Q: What does ML-r2SCAN give for AuRu3Cu4Zn12AlZr in F-43m, #216?
A: The atomisation energy per atom is 3.16 eV/atom.

Task: estimate the ML-r2SCAN result for SrYZn10 intermetallic in Pmmm, #47.
Answer: interband part of Im ε(ω) at a photon energy of 1 eV 24.2

Task: estimate the ML-r2SCAN result for YPSe4 in P21/c, #14 (at 300 kelvin).
Answer: wave-like tunneling share of κ_L in percent 13.6

Task: estimate the ML-r2SCAN result for Sc2Ir5Pt intermetallic in Pbam, #55.
Answer: interband part of Im ε(ω) at a photon energy of 3 eV 19.8

Q: What does ML-r2SCAN give for BeAl2Se4 (beryllium aluminum selenide) in Fd-3m, #227?
A: The longitudinal speed of sound is 5.64 km s⁻¹.

Q: What does ML-r2SCAN give for Fe6ZnAlC2 (iron zinc aluminum carbide) in R-3m, #166?
A: The spin polarisation of the current is 19 %.

Q: What does ML-r²SCAN shifted to the HSE06 gap give for Na3InCr2S6 (sodium indium chromium sulfide) in C2/m, #12?
A: The coefficient of direct absorption for 589 nm light is 0.0 per μm.

Task: estimate the ML-r2SCAN result for YZn3Al in I4mm.
Answer: single-crystal elastic constant C11 143 GPa